Surrogate-model predictions

formula, system, theory, migration barrier [eV]
monoclinic zirconium oxide, "interstitial Au (Au_i) diffusion, charge state +1", ML-HSE06, 2.04